Estimates, from a fitted model

Columns: ML-estimated rigidity modulus [GPa]; ML-estimated thermal conductivity κ [W/(m K)]; ML-estimated heat of formation [eV atom⁻¹]; ML-estimated volume per atom [Å³]
NbCrSe4 (P42/mnm): 29 2.45 -0.8 21
BaLaErZnO₅: 63 1.76 -3.2 14.6
Co₅S₃: 63 4.04 -0.39 13.0
MnNbAlCu₃Mo: 76 14.2 -0.16 14.0
Yb₂AlC: 38 6.9 -0.42 20
VCo: 71 37.2 -0.18 12.2
GaSi₂Ni₂: 60 47.8 -0.41 13.0
Si₀.₈Al₀.₂O₁.₉₇₂H₀.₀₁₆: 41 4.41 -3.2 13.8
Ru₃C (No. 62): 120 19.1 0.07 11.6
H₇C₁₂Cl₄O: 4.3 2.77 -0.10 12.7
SrH4SO6: 15 1.04 -1.7 10.7
Te₃O: 17 1.63 -0.38 27
Ni(BF₄)₂: 22 3.18 -2.8 11.3
Zr4Ta2N5: 150 25.8 -1.7 12.1
RhI₂F: 14 2.20 -0.78 26
SnCd₂: 16 37.8 -0.01 26